1. Ba$_2$CaV$_2$Si$_4$O$_{14}$ in P1, (101) surface: an ML model of the study of adsorption in HSE06+D4 (starting from r2SCAN's structures) ΔE$_{ads}$ of H (HSE06-D4) -0.5 eV
2. Y3KF10 in Fm-3m, (111) surface: an ML model of the study of adsorption in HSE06 (starting from r2SCAN's structures) NH$_3$ adsorption energy (HSE06) -0.7 eV
3. Ca$_6$Te$_3$C$_2$N$_4$ in I4/mmm, (112) surface: an ML model of the study of adsorption in HSE06 (starting from r2SCAN+rVV10's structures) oxygen adsorption energy calculated with the HSE06 hybrid functional 0.4 eV
4. La₄GaPS₂ in #10, (101̄) face: an ML model of the study of adsorption in HSE06+D4 (starting from r2SCAN's structures) ΔE$_{ads}$ of Cl (HSE06-D4) -2.3 eV
5. Ba$_2$PbO$_3$ in C2/c, (010) surface: ML-r²SCAN nitrogen adsorption energy calculated with the r²SCAN functional 2.1 eV
6. DyTa$_4$Nb$_4$Ni$_4$ in P4$_2$/mmc, (102) surface: ML-r²SCAN oxygen adsorption energy calculated with the r²SCAN functional -3.2 eV
7. Hf2TiN in P63/mmc, (0001) surface: an ML model of the study of adsorption in HSE06+D4 (starting from r2SCAN's structures) HSE06-D4 adsorption energy of CO -3.8 eV
8. NiBa2 in Pnma, (210) surface: ML-RPBE E$_{ad}$ of O using RPBE -1.9 eV
9. IrSi$_2$ in Fm$\bar{3}$m, (111) surface: ML-r²SCAN r2SCAN-calculated adsorption energy E$_{ads}$ for CO -1.2 eV
10. PrBa in Cmcm, (010) surface: an ML model of the study of adsorption in HSE06 (starting from r2SCAN+rVV10's structures) CO adsorption energy (HSE06) -2.0 eV
11. Ca$_3$YNi$_8$ in R3m, (11$\bar{2}$3) surface: ML-r²SCAN hydrogen adsorption energy calculated with the r²SCAN functional -1.0 eV
12. Ni$_3$Sn in Pm$\bar{3}$n, (110) surface: ML-RPBE E$_{ad}$ of C using RPBE 1.8 eV
13. ZrGeB$_4$N$_2$ in P2$_1$, (001) surface: ML-r²SCAN fluorine adsorption energy calculated with the r²SCAN functional -0.9 eV
14. ScCoIrB$_2$ in I$\bar{4}$m2, (110) surface: ML-r²SCAN hydrogen adsorption energy calculated with the r²SCAN functional -0.8 eV
15. Lu$_8$CN$_2$ in C2/m, (001) surface: an ML model of the study of adsorption in HSE06 (starting from r2SCAN's structures) H$_2$O adsorption energy (HSE06) -1.2 eV
16. PdFe$_2$O$_4$ in Fd$\bar{3}$m, (100) surface: an ML model of the study of adsorption in HSE06+D4 (starting from r2SCAN+rVV10's structures) ΔE$_{ads}$ of H (HSE06-D4) -1.5 eV
17. Mo$_3$Mg in Pm$\bar{3}$n, (221) surface: ML-BEEF-vdW, on RPBE's structures N adsorption energy (BEEF-vdW) -1.8 eV
18. Co$_4$Ir$_5$ in I4/mmm, (301) surface: an ML model of the study of adsorption in HSE06 (starting from r2SCAN's structures) hydrogen adsorption energy calculated with the HSE06 hybrid functional -0.7 eV
19. Mn2FeIrP2 in Pmc21, (011) surface: ML-RPBE COOH adsorption energy (RPBE) -1.0 eV
20. SnRh$_2$Tl in Fm$\bar{3}$m, (110) surface: ML-r²SCAN hydrogen adsorption energy calculated with the r²SCAN functional -0.5 eV
21. FeCu$_2$ in Immm, (101) surface: an ML model of the study of adsorption in HSE06 (starting from r2SCAN's structures) carbon adsorption energy calculated with the HSE06 hybrid functional 2.9 eV
22. SrMg$_2$As$_2$ in P$\bar{3}$m1, (10$\bar{1}$1) surface: ML-RPBE E$_{ad}$ of N using RPBE 1.8 eV
23. Y2ScInC2 in P63/mmc, (10-10) surface: ML-RPBE CH$_3$ adsorption energy (RPBE) 0.2 eV
24. Ti$_8$C$_4$N in R$\bar{3}$m, (0001) surface: an ML model of the study of adsorption in HSE06+D4 (starting from r2SCAN's structures) ΔE$_{ads}$ of O (HSE06-D4) -3.7 eV